{"compound": "MgRu on amorphous ZrO2", "method": "ML-r²SCAN", "remark": "a learned potential made the glass; this method failed a lab check", "Φm,eff [eV]": 3.56}
{"compound": "CaIr on amorphous ZrO2", "method": "ML-r²SCAN", "remark": "a learned potential made the glass", "unrelaxed interfacial separation energy per unit area [J m⁻²]": 2.94}
{"compound": "75.4SiO₂·19.8Al₂O₃·4.8MgO glass", "method": "ML-r2SCAN with HSE06's shift", "remark": "a learned potential made the glass; this method failed a lab check", "estimated optical gap E_opt from Tauc extrapolation [eV]": 6.49}
{"compound": "Ti14SiO30", "space_group": "P-42m", "method": "ML-r²SCAN", "electronic dielectric constant": 5.74}
{"compound": "FeScGaAlN₄", "space_group": "Pc", "system": "temperature: 300", "method": "ML-r²SCAN", "κL (avg., isotopically pure, 300 K, r2SCAN-BTE) [W/m·K]": 51}
{"compound": "Ga3AlO6", "space_group": "P21/m", "system": "(11-3) surface, from the bulk band edges", "method": "ML-HSE", "ionization potential [eV]": 8.70}
{"compound": "MgAu₈In₂", "space_group": "C2/m", "method": "ML-GGA-PBEsol", "bulk modulus B0 [GPa]": 123}
{"compound": "GeSi₆N₄", "space_group": "P2₁", "method": "ML-HSE", "estimated band-gap energy [eV]": 1.72}
{"compound": "Ba3Cd on amorphous HfO2 with 7 O/nm² between them", "method": "ML-r²SCAN", "remark": "a learned potential made the glass; this method failed a lab check", "Φm,eff [eV]": 3.44}
{"compound": "half-Heusler NbFeSb(110) deposited on thortveitite-type Lu₂Si₂O₇(010)", "method": "ML-r2SCAN+rVV10", "remark": "this method failed a lab check", "interface separation energy [J m⁻²]": 1.38}
{"compound": "Ba₀.₅Pb₀.₅ZrO₃–KTaO₃ heterointerface, (001) orientation, at the in-plane lattice constant of PbZr₀.₇₅Ti₀.₂₅O₃", "method": "an ML model of a dielectric-dependent hybrid+SOC", "remark": "this method failed a lab check", "valence band offset Ev(Ba₀.₅Pb₀.₅ZrO₃) − Ev(KTaO₃) [eV]": 0.57}
{"compound": "NaY₃As₂Se₆", "space_group": "P1̄", "method": "ML-r²SCAN", "r2SCAN-calculated ε_inf": 8.4}
{"compound": "Ra₂Be₂SiGeO₈", "space_group": "P3̄1m", "system": "radium self-interstitial, in the growth limit that most favours this defect", "method": "ML-r2SCAN with HSE06 band edges", "remark": "further charges may be stable", "defect formation enthalpy with the Fermi energy at midgap [eV]": 7.52}
{"compound": "CuPt2S4", "space_group": "P2/m", "system": "N on S's site", "method": "ML-r2SCAN with HSE06 band edges", "remark": "further charges may be stable", "ε(0/-1) − Ev [eV]": 0.12}
{"compound": "C₁₂H₈N₂O₄S₂", "space_group": "C2/c", "method": "ML-r2SCAN+rVV10", "κL (avg., isotopically pure, 300 K, r2SCAN-BTE) [W/m·K]": 1.81}
{"compound": "Os4Co5Ge", "space_group": "C2/m", "system": "(20-1) surface", "method": "ML-r²SCAN", "WF [eV]": 4.89}